Ca<sub>2</sub>YAgSe<sub>4</sub> [P2/m] by ML-r²SCAN+rVV10 => V/N 24.8 A^3/atom
Y<sub>4</sub>IrAg<sub>3</sub> [R-3m] by ML-r²SCAN => V/N 22.6 A^3/atom